Estimates from a network trained on simulations for known or invented materials (not simulated directly)

| Compound | Symmetry | Method | Remark | Result |
|---|---|---|---|---|
| SnZrZn3 | Cmcm, no. 63 | ML-DFT (r2SCAN) | - | formation energy from the elements -0.25 eV atom⁻¹ |
| a-As13Se79S8 (at.%) | - | an ML model of a learned potential | - | mass density (ρ) 3.96 g/cc |
| Ca3Ti2O7 (100)/cubic GaN (110) heterostructure | - | ML-r2SCAN+rVV10 with HSE06 band edges | - | VBO (Ca3Ti2O7 − GaN) -1.89 eV |
| Ni3ZnB | Pm-3m | ML-DFT (PBEsol) | - | predicted band gap E_g 0.00 eV |
| P42/mnm Bi2MgO6(110) on Fm-3m K2PdCl6(100) | - | ML-r2SCAN+rVV10 with HSE06 band edges | - | VBO (Bi2MgO6 − K2PdCl6) -0.59 eV |
| In2SBr2Cl2 | I4/mmm, no. 139 | ML-r2SCAN+rVV10 | - | shear modulus μ 12.5 GPa |
| a-In11As52B37 (at.%) | - | ML-r2SCAN+rVV10 | a learned potential made the glass | elastic modulus 68 GPa |
| MnAu/amorphous HfSiO4 stack | - | ML-DFT (r2SCAN) | a learned potential made the glass | work of adhesion W_ad for rigid separation 0.45 J m-2 |